| Crystal | Symmetry | Functional | Shear modulus μ [GPa] |
|---|---|---|---|
| Na2MgCl4 | #74 | ML-r²SCAN+rVV10 | 11.7 |
| Sr2AuP | #11 | ML-r2SCAN meta-GGA | 27.1 |
| Mg3Ni2O7 | #36 | ML-r2SCAN meta-GGA | 91 |
| InCo4AsIr4C6 | #107 | ML-r2SCAN meta-GGA | 91 |
| La2AlGe2 | Immm | ML-DFT (PBEsol) | 41.3 |
| GdY2N3 | P-3m1 | ML-r2SCAN meta-GGA | 122 |
| CoCu7Si2Ir8 | #1 | ML-r2SCAN meta-GGA | 87 |
| Ag3Sn2Si3P6 | #217 | ML-r²SCAN+rVV10 | 41.3 |